Li₄Sr₃P₄ (Immm), Zn_Li, growth conditions most conducive to defect formation by ML-r2SCAN+rVV10 with HSE06 band edges (remark: further charges may be stable) => E_form (EF at midgap) 0.4 eV
gamma-Li₃PS₄, V_Li, growth conditions most conducive to defect formation by ML-r2SCAN with HSE06 band edges (remark: further charges may be stable) => E_form (EF at midgap) 0.1 eV
topaz-type Al₂GeO₄F₂, Te_F, growth conditions most conducive to defect formation by ML-r2SCAN with HSE06 band edges (remark: further charges may be stable) => E_form (EF at midgap) 4.7 eV
Ba2Zr5N8 (Pmn21), interstitial Li by an ML model of the study of a defect (r2SCAN, against HSE06's band edges) (remark: further charges may be stable) => defect formation energy (DFE) with EF at the center of the band gap, under defect-favoring growth conditions 0.3 eV